Compound & Space group & System & Functional & Remark & Result \\
\hline
(011)-oriented ZnI$_2$O$_6$ surface & Cccm & - & ML-r2SCAN+rVV10 & - & surface energy 0.55 J/m² \\
La2MgN & Pmmn & - & ML-r2SCAN, quasi-harmonic to first order & - & mean linear thermal expansion at 300 K by r2SCAN 11.5 10⁻⁶/K \\
Ru(0001) on BeAl2O4(101) (olivine structure) & - & - & ML-r2SCAN+rVV10 & this method failed a lab check & work of separation 1.50 J/m² \\
Ca0.5Pb0.5TiO3/KTaO3 on KTaO3(001) & - & - & an ML model of a dielectric-dependent hybrid + spin-orbit coupling & this method failed a lab check & hole barrier from the first layer into the second 1.30 eV \\
Sr$_3$Zr$_2$O$_7$ & I4/mmm & substitutional niobium on the zirconium site & ML-HSE06 & further charges may be stable & transition level above valence band (0/-1) 4.50 eV \\
Ni$_3$RuSb$_3$ & P2$_1$/m & neutral ruthenium-site vacancy, Ru-rich & ML-r²SCAN & - & formation energy 0.28 eV \\
Cs$_2$HfMn$_2$BeO$_8$ & C2/m & - & ML-r2SCAN+U, with HSE06's ε∞ & - & static dielectric constant 12.0 \\
F$_3$Pt$_2$Fe & R$\bar{3}$m & - & ML-r²SCAN & - & bulk modulus 65 GPa \\
La5Ru4P4O6 & I4/mmm & (100) surface & ML-r²SCAN & - & work function 3.29 eV \\
monoclinic La$_2$Si$_2$O$_7$(011) with a rhombohedral Fe$_2$O$_3$(0001) overlayer & - & - & ML-r2SCAN+rVV10 & this method failed a lab check & work of separation 1.84 J/m² \\
CuF2 & P21/c & (101) surface, from the bulk band edges & ML-HSE06 & - & ionization potential 8.95 eV \\
non-crystalline As$_{0.35}$Sb$_{0.06}$Te$_{0.23}$Se$_{0.36}$ & - & - & ML-r2SCAN+D3 & a learned potential made the glass & formation energy 0.02 eV/atom \\